Estimated by a model fitted to DFT

With estimated HSE06, we obtain for substitutional sulfur on the oxygen sublattice beside manganese on the zinc site in wurtzite ZnO an energy released by the reaction Mn_Zn(0) + S_O(0) → Mn_Zn–S_O(0) of 0.13 eV. Calculations on the I-on-P substitution as a nearest neighbour of S occupying one P site in zinc-blende GaP in F-43m with ML-predicted HSE06 yield a complex binding energy for total charge +3 of -0.62 eV. With surrogate HSE06, we obtain for Sr on La's site next to W on La's site in hexagonal La2O3 a Fermi-level-dependent binding energy at the conduction band's bottom of -0.31 eV. Calculations on F on O's site next to Sn on Al's site in α-Al2O3 with surrogate HSE06 yield a binding energy (positive if they attract) (F_O(-1) + Sn_Al(-1) → F_O–Sn_Al(-2)) of 1.99 eV. Calculations on the C_O–V_O complex, q = +2 in HfO2 (polar orthorhombic) with ML-estimated r2SCAN yield a long-range migration barrier of 1.62 eV. Calculations on Cl on Se's site next to Ti on Zn's site in zinc-blende ZnSe with ML-HSE06 yield a binding energy with pair and constituents neutral of 0.38 eV. Calculations on F on the O sublattice as a nearest neighbour of C at a site normally held by O in zircon, ZrSiO4 with surrogate HSE06 yield a binding energy associated with C_O(+4) + F_O(+1) → C_O–F_O(+5) of -1.05 eV. Calculations on a nearest-neighbor pair of an O_i interstitial and a Fe_Zr substitution in HfZrO4 in Pc (an ordered alloy) with ML-HSE06 (remark: shallow levels aren't counted) yield a transition level above valence band (+1/0) of 1.01 eV.